# Learned estimates of DFT results for real and hypothetical materials

Al5TiFeLa (No. 44) by ML-DFT (r2SCAN) -> Poisson coefficient 0.218
Ga3Ag2Mg3 (No. 63) by ML-DFT (r2SCAN) -> r.m.s. Fermi speed 8.1 ×10⁵ m/s
Rh2Mg4Ca (No. 111) by ML-DFT (r2SCAN) -> maximum Drude plasma frequency 4.47 eV
Hf2La2O7 (No. 227) by ML-r2SCAN and HSE06 -> normal-incidence reflectance below the band gap 0.114
Zr8Mn18Re3Mo4W9 (P-1) by ML-DFT (r2SCAN) -> 12 component of the elastic stiffness tensor in Voigt notation 101 GPa
Sn6VO9F11 (No. 15), at 300 K by ML-r2SCAN+rVV10 -> ω at 50% κph accumulation 53.2 cm⁻¹
Sc4SiPd (No. 123) by ML-DFT (r2SCAN) -> R_min at the reflectivity dip 38.7 %
Yb3PLa2 (No. 71) by ML-DFT (r2SCAN) -> R at λ = 633 nm 49.1 %